Approximate values from a learned model for possibly hypothetical materials:

| compound | space group | case | method | remark | result |
|---|---|---|---|---|---|
| C6H16N2O7P2Zn | P-1 | (211) surface, from the bulk band edges | ML-r2SCAN meta-GGA | - | E_vac − E_VBM 6.88 eV |
| Sr3Fe2TiO8 | P4/mmm | - | ML-r²SCAN+U | without LO-TO splitting | top zone-centre optical mode 760 1/cm |
| ZrYSi2 | Pmn21 | (110) surface | ML-r2SCAN meta-GGA | - | γ_surf 1.44 J m-2 |
| RuAl(110) in contact with ZnAl2O4(001) | - | - | ML-r²SCAN+rVV10 with HSE06 band edges | - | Ec − EF at the interface 2.51 eV |